Formula  Space group  Case  Theory  Remark  Result
Rh in Cu at 900 K  -  -  ML-r2SCAN  -  grain-boundary segregation free energy ΔG_seg -0.13 eV
Ac3Dy3Se8  I-43d  -  ML-r²SCAN, quasi-harmonic to first order  -  α_V/3 at room temperature (r2SCAN) 16.9 ×10⁻⁶ K⁻¹
beta-gallium germanium telluride  -  Ge antisite on the Ga site (Ge_Ga)  ML-r²SCAN with HSE06 band edges  further charges may be stable  (−/0) acceptor level above the valence band 0.54 eV
MgB4(100) [Pnma] deposited on CeO2(111) [Fm-3m]  -  -  ML-r²SCAN+rVV10 with HSE06 band edges  -  E_v(MgB4) - E_v(CeO2) 3.32 eV